Surrogate-model predictions

{"compound": "hafnium(IV) silicate", "space_group": "I4_1/amd, #141", "system": "Ga_Hf-Nb_Hf complex", "method": "estimated HSE06 hybrid DFT", "remark": "shallow levels aren't counted", "(-2/-4) CTL above the VBM [eV]": 6.77}
{"compound": "indium gallium zinc oxide", "space_group": "P2/m, #10", "system": "Ta_Zn-F_i complex, an ordered alloy", "method": "ML-HSE06 hybrid DFT", "remark": "shallow levels aren't counted", "(+2/+1) CTL above the VBM [eV]": 2.64}
{"compound": "cubic Y2O3", "space_group": "Ia-3", "system": "Ga on O's site next to a vacancy of O", "method": "ML-HSE06 hybrid DFT", "remark": "shallow levels aren't counted", "(+7/+5) CTL above the VBM [eV]": 1.13}
{"compound": "beta-gallium sesquioxide", "system": "F_i-O_i complex", "method": "ML-predicted HSE06 hybrid DFT", "remark": "shallow levels aren't counted", "(+1/0) CTL above the VBM [eV]": 0.98}
{"compound": "gallium(III) antimonide", "system": "C_Ga-Ge_Ga complex", "method": "ML-predicted HSE06 hybrid DFT", "remark": "shallow levels aren't counted", "(+2/0) CTL above the VBM [eV]": 0.41}
{"compound": "indium monophosphide", "system": "Al_In-O_P complex", "method": "surrogate HSE06 hybrid DFT", "remark": "shallow levels aren't counted", "(0/-1) CTL above the VBM [eV]": 1.3}
{"compound": "CaF2", "space_group": "Fm-3m", "system": "O on F's site next to interstitial N", "method": "estimated HSE06 hybrid DFT", "remark": "shallow levels aren't counted", "(-1/-2) CTL above the VBM [eV]": 5.38}
{"compound": "corundum (aluminum(III) oxide)", "system": "Be_Al-C_Al complex", "method": "ML-estimated HSE06 hybrid DFT", "remark": "shallow levels aren't counted", "(-1/-2) CTL above the VBM [eV]": 5.3}
{"compound": "zinc-blende SiGe", "space_group": "F-43m", "system": "Sb on Si's site next to interstitial Cr, an ordered alloy", "method": "ML-estimated HSE06 hybrid DFT", "remark": "shallow levels aren't counted", "(+2/+1) CTL above the VBM [eV]": 0.43}
{"compound": "wurtzite AlN", "space_group": "P63mc", "system": "Zn on Al's site next to interstitial N", "method": "estimated HSE06 hybrid DFT", "remark": "shallow levels aren't counted", "(0/-1) CTL above the VBM [eV]": 2.98}
{"compound": "β-trisilicon tetranitride", "system": "Ba_Si-S_N complex", "method": "ML-estimated HSE06 hybrid DFT", "remark": "shallow levels aren't counted", "(+2/+1) CTL above the VBM [eV]": 0.19}
{"compound": "monoclinic ZrO2", "space_group": "P21/c", "system": "Sr on Zr's site next to W on Zr's site", "method": "ML-estimated HSE06 hybrid DFT", "remark": "shallow levels aren't counted", "(+2/0) CTL above the VBM [eV]": 0.88}
{"compound": "gallium mononitride", "system": "C_Ga-O_i complex", "method": "estimated HSE06 hybrid DFT", "remark": "shallow levels aren't counted", "(+3/+2) CTL above the VBM [eV]": 0.11}
{"compound": "monoclinic hafnium(IV) oxide", "space_group": "P2_1/c, #14", "system": "P_O-V_O complex", "method": "ML-predicted HSE06 hybrid DFT", "remark": "shallow levels aren't counted", "(+5/+3) CTL above the VBM [eV]": 1.82}
{"compound": "low quartz (silicon(IV) oxide)", "system": "As_O-As_Si complex", "method": "ML-HSE06 hybrid DFT", "remark": "shallow levels aren't counted", "(+1/0) CTL above the VBM [eV]": 2.42}
{"compound": "rhombohedral perovskite lanthanum aluminium oxide", "system": "Mg_Al-Zn_La complex", "method": "ML-predicted HSE06 hybrid DFT", "remark": "shallow levels aren't counted", "(+2/+1) CTL above the VBM [eV]": 0.2}
{"compound": "anatase titanium(IV) oxide", "space_group": "I4_1/amd, #141", "system": "C_O-Zn_Ti complex", "method": "estimated HSE06 hybrid DFT", "remark": "shallow levels aren't counted", "(+2/-1) CTL above the VBM [eV]": 3.51}
{"compound": "4H-SiC", "space_group": "P63mc", "system": "Te on Si's site next to interstitial C", "method": "ML-predicted HSE06 hybrid DFT", "remark": "shallow levels aren't counted", "(0/-1) CTL above the VBM [eV]": 3.11}
{"compound": "diamond cubic Si", "space_group": "Fd-3m", "system": "vanadium (V, which isn't a vacancy) on Si's site next to a vacancy of Si", "method": "ML-HSE06 hybrid DFT", "remark": "shallow levels aren't counted", "(0/-1) CTL above the VBM [eV]": 0.46}
{"compound": "zirconium(IV) silicate", "space_group": "I4_1/amd, #141", "system": "Al_Zr-Cl_i complex", "method": "estimated HSE06 hybrid DFT", "remark": "shallow levels aren't counted", "(+1/0) CTL above the VBM [eV]": 0.98}
{"compound": "2H-WS2", "space_group": "P63/mmc", "system": "As on W's site next to La on W's site", "method": "ML-HSE06 hybrid DFT", "remark": "shallow levels aren't counted", "(-2/-3) CTL above the VBM [eV]": 1.49}
{"compound": "zinc-blende ZnS", "space_group": "F-43m", "system": "Hf on Zn's site next to Si on Zn's site", "method": "ML-predicted HSE06 hybrid DFT", "remark": "shallow levels aren't counted", "(+1/0) CTL above the VBM [eV]": 2.62}
{"compound": "wurtzite beryllium monoxide", "space_group": "P6_3mc, #186", "system": "B_Be-C_O complex", "method": "ML-estimated HSE06 hybrid DFT", "remark": "shallow levels aren't counted", "(-3/-5) CTL above the VBM [eV]": 9.28}
{"compound": "cubic ZnSe", "system": "B on Zn's site next to P on Zn's site", "method": "ML-HSE06 hybrid DFT", "remark": "shallow levels aren't counted", "(+2/0) CTL above the VBM [eV]": 1.38}